* cubic Ag<sub>2</sub>O(100) covered by bcc W(110): ML-r²SCAN+rVV10 with HSE06 band edges (remark: this method failed a lab check) n-type Schottky barrier height 0.0 eV
* P63/mmc Ti3AlC2(0001) on P-3m1 SrMg2As2(0001): ML-r²SCAN+rVV10 with HSE06 band edges (remark: this method failed a lab check) n-type Schottky barrier height 0.1 eV
* monoclinic SrGa<sub>4</sub>O<sub>7</sub>(001) covered by cubic ScS(100): ML-r²SCAN+rVV10 with HSE06 band edges (remark: this method failed a lab check) n-type Schottky barrier height 0.3 eV
* P63/mmc Tl(0001) on Fm-3m CdO(100), fit 2: ML-r²SCAN+rVV10 with HSE06 band edges (remark: this method failed a lab check) n-type Schottky barrier height -0.8 eV
* trigonal Li<sub>2</sub>ZrF<sub>6</sub>(10-10) covered by cubic Fe(111): ML-r²SCAN+rVV10 with HSE06 band edges (remark: this method failed a lab check) n-type Schottky barrier height 1.7 eV
* cubic KTaO<sub>3</sub>(110) covered by NaTl-type LiGa(110): ML-r²SCAN+rVV10 with HSE06 band edges (remark: this method failed a lab check) n-type Schottky barrier height -0.2 eV
* P63/mmc Cr2AlC(0001) on I-42m Zr3GeAs8(101): ML-r²SCAN+rVV10 with HSE06 band edges (remark: this method failed a lab check) n-type Schottky barrier height 0.5 eV
* tetragonal MgF<sub>2</sub>(101) covered by cubic TaIr<sub>3</sub>(111): ML-r²SCAN+rVV10 with HSE06 band edges (remark: this method failed a lab check) n-type Schottky barrier height 3.6 eV